# Values estimated by a neural network for real and hypothetical materials (not calculations)

ML-HSE run on amorphous gallium-silicon-sulfur (16 at.% Ga, 9 at.% Si and 75 at.% S) (remark: a learned potential made the glass) finished: predicted gap without tail states = 2.64 eV
ML-r²SCAN run on Ti4SN3 (space group P63/mmc, No. 194) finished: shear modulus = 160 GPa
ML-r²SCAN run on Co2Pd3Au (space group P4/mmm) finished: predicted band gap = 0.00 eV
ML-r²SCAN run on Ag9Y2YbF18 (space group P3m1, No. 156) finished: electronic permittivity = 3.10
ML-r²SCAN+rVV10 run on amorphous Si30.3Y4.1Zr3O42.6N20 (remark: a learned potential made the glass) finished: density = 3.16 g/cm³
ML-r²SCAN run on GdY6Ti6H3O24 (space group P2/m) finished: hole mass = 5.6 m_e
ML-r²SCAN run on Ru2ThCa (space group Cmc21, No. 36) finished: shear modulus = 26.2 GPa
ML-r²SCAN run on AlSiGeMo (space group P-6m2, No. 187) finished: predicted band gap = 0.00 eV
ML-r²SCAN+rVV10 with HSE06 band edges run on R-3m Bi2Se3(0001) on F-43m InAs(110) finished: valence offset (film less substrate) = -0.70 eV
ML-GGA-PBEsol run on Al5N4 (space group P3m1, No. 156) finished: bulk modulus = 171 GPa
ML-HSE run on CuY3SiSe7(11-20) slab (space group P63, No. 173), from the bulk band edges finished: ionization potential = 4.98 eV
ML-HSE run on ordered Hg0.75Zn0.25S (space group P-43m, No. 215), promethium-on-zinc substitution (remark: further charges may be stable; 4f levels left out) finished: transition level above valence band (+1/0) = 1.02 eV
an ML model of a dielectric-dependent hybrid + spin-orbit coupling run on junction between NaSb0.25Ta0.75O3 and PbTiO3 (substrate: GdScO3(001)) (remark: this method failed a lab check) finished: electron barrier from the first layer into the second = -0.58 eV
ML-r²SCAN+rVV10 run on Th3AsN3 (space group R-3, No. 148) finished: predicted band gap = 0.75 eV
ML-r²SCAN run on amorphous Ti22.7Si14.5O39.6N23.2 (remark: a learned potential made the glass) finished: formation energy = -2.18 eV/atom
ML-r²SCAN with HSE06 band edges run on interface between Ti2AlN and N-terminated diamond(001) (remark: this method failed a lab check) finished: electron barrier = 3.47 eV